Properties predicted by machine learning.

In₀.₈₁₂₅Ga₀.₁₈₇₅As/Hg₀.₅₆₂₅Zn₀.₄₃₇₅S₀.₈₁₂₅Te₀.₁₈₇₅ heterostructure on a (001) InAs substrate by ML-HSE06 with spin–orbit coupling (remark: this method failed a lab check) => hole barrier from the first layer into the second 0.30 eV
InP/In₀.₁₈₇₅Al₀.₈₁₂₅As₀.₃₇₅P₀.₃₁₂₅Sb₀.₃₁₂₅ heterostructure on a (001) GaAs₀.₅₆₂₅Sb₀.₄₃₇₅ substrate by ML-HSE06 with spin–orbit coupling (remark: this method failed a lab check) => hole barrier from the first layer into the second -0.34 eV
In₀.₂₅Ga₀.₇₅P/Al₀.₀₆₂₅Ga₀.₉₃₇₅As heterostructure on a (001) GaAs₀.₃₇₅P₀.₆₂₅ substrate by ML-HSE06 with spin–orbit coupling (remark: this method failed a lab check) => hole barrier from the first layer into the second -0.55 eV
AlAs0.1875Sb0.8125/Hg0.3125Zn0.4375Mg0.25Te on MgS0.3125Te0.6875(001) by ML-HSE06 with spin–orbit coupling (remark: this method failed a lab check) => hole barrier from the first layer into the second 0.22 eV
In₀.₁₈₇₅Al₀.₂₅Ga₀.₅₆₂₅N/Al₀.₉₃₇₅Ga₀.₀₆₂₅N heterostructure on a (0001) In₀.₁₂₅Ga₀.₈₇₅N substrate by ML-HSE06 with spin–orbit coupling (remark: this method failed a lab check) => hole barrier from the first layer into the second 0.35 eV
In₀.₇₅Ga₀.₂₅P/Al₀.₀₆₂₅Ga₀.₉₃₇₅As₀.₃₁₂₅Sb₀.₆₈₇₅ heterostructure on a (110) GaAs substrate by ML-HSE06 with spin–orbit coupling (remark: this method failed a lab check) => hole barrier from the first layer into the second -1.17 eV
AlAs/GaP₀.₉₃₇₅Sb₀.₀₆₂₅ heterostructure on a (001) GaP₀.₆₈₇₅Sb₀.₃₁₂₅ substrate by ML-HSE06 with spin–orbit coupling (remark: this method failed a lab check) => hole barrier from the first layer into the second -0.42 eV
Al₀.₃₁₂₅Ga₀.₆₈₇₅As₀.₇₅P₀.₂₅/MgSe heterostructure on a (001) GaAs substrate by ML-HSE06 with spin–orbit coupling (remark: this method failed a lab check) => hole barrier from the first layer into the second 1.63 eV
Zn₀.₁₈₇₅Mg₀.₈₁₂₅Se/Al₀.₈₇₅Ga₀.₁₂₅As₀.₈₁₂₅P₀.₁₈₇₅ heterostructure on a (001) Si₀.₂₅Ge₀.₇₅ substrate by ML-HSE06 with spin–orbit coupling (remark: this method failed a lab check) => hole barrier from the first layer into the second -1.16 eV
InAs0.6875Sb0.3125/In0.9375Ga0.0625As0.8125P0.1875 on InAs(110) by ML-HSE06 with spin–orbit coupling (remark: this method failed a lab check) => hole barrier from the first layer into the second 0.44 eV
AlAs₀.₅₆₂₅Sb₀.₄₃₇₅/In₀.₃₇₅Al₀.₆₂₅As heterostructure on a (110) In₀.₆₂₅Ga₀.₃₇₅P substrate by ML-HSE06 with spin–orbit coupling (remark: this method failed a lab check) => hole barrier from the first layer into the second 0.34 eV
AlAs₀.₃₇₅Sb₀.₆₂₅/In₀.₅₆₂₅Al₀.₄₃₇₅P heterostructure on a (001) GaAs₀.₁₈₇₅P₀.₈₁₂₅ substrate by ML-HSE06 with spin–orbit coupling (remark: this method failed a lab check) => hole barrier from the first layer into the second 1.14 eV
AlAs₀.₁₈₇₅Sb₀.₈₁₂₅/InAs₀.₂₅P₀.₇₅ heterostructure on a (001) Al₀.₅₆₂₅Ga₀.₄₃₇₅Sb substrate by ML-HSE06 with spin–orbit coupling (remark: this method failed a lab check) => hole barrier from the first layer into the second 0.25 eV
InAs/CdS heterostructure on a (001) GaSb substrate by ML-HSE06 with spin–orbit coupling (remark: this method failed a lab check) => hole barrier from the first layer into the second 1.14 eV
Hg₀.₃₇₅Zn₀.₆₂₅S/Ge heterostructure on a (001) Si₀.₇₅Ge₀.₂₅ substrate by ML-HSE06 with spin–orbit coupling (remark: this method failed a lab check) => hole barrier from the first layer into the second -1.60 eV
Al0.125Ga0.875As0.5625Sb0.4375/In0.1875Ga0.8125As on GaAs(001) by ML-HSE06 with spin–orbit coupling (remark: this method failed a lab check) => hole barrier from the first layer into the second 0.46 eV
In0.3125Ga0.6875As0.25Sb0.75/In0.6875Ga0.3125As0.5625Sb0.4375 on InP(110) by ML-HSE06 with spin–orbit coupling (remark: this method failed a lab check) => hole barrier from the first layer into the second 0.18 eV
In0.75Al0.25As0.9375Sb0.0625/GaAs on InAs(001) by ML-HSE06 with spin–orbit coupling (remark: this method failed a lab check) => hole barrier from the first layer into the second -0.34 eV
Al0.625Ga0.375As0.8125P0.1875/Si0.59375Ge0.40625 on InAs(001) by ML-HSE06 with spin–orbit coupling (remark: this method failed a lab check) => hole barrier from the first layer into the second -0.48 eV
In₀.₆₈₇₅Ga₀.₃₁₂₅P/In₀.₉₃₇₅Al₀.₀₆₂₅P heterostructure on a (001) GaAs substrate by ML-HSE06 with spin–orbit coupling (remark: this method failed a lab check) => hole barrier from the first layer into the second -0.05 eV
In₀.₆₈₇₅Al₀.₃₁₂₅As/GaAs₀.₀₆₂₅Sb₀.₉₃₇₅ heterostructure on a (001) GaAs substrate by ML-HSE06 with spin–orbit coupling (remark: this method failed a lab check) => hole barrier from the first layer into the second -1.00 eV
Al₀.₈₇₅Ga₀.₁₂₅As/In₀.₃₁₂₅Al₀.₆₈₇₅As₀.₄₃₇₅P₀.₅₆₂₅ heterostructure on a (001) InP substrate by ML-HSE06 with spin–orbit coupling (remark: this method failed a lab check) => hole barrier from the first layer into the second 0.12 eV
Hg₀.₆₈₇₅Cd₀.₃₁₂₅Te/Zn₀.₀₆₂₅Mg₀.₉₃₇₅Te heterostructure on a (110) CdTe substrate by ML-HSE06 with spin–orbit coupling (remark: this method failed a lab check) => hole barrier from the first layer into the second 0.94 eV
InAs₀.₇₅P₀.₂₅/AlAs₀.₆₂₅Sb₀.₃₇₅ heterostructure on a (001) GaAs substrate by ML-HSE06 with spin–orbit coupling (remark: this method failed a lab check) => hole barrier from the first layer into the second 0.06 eV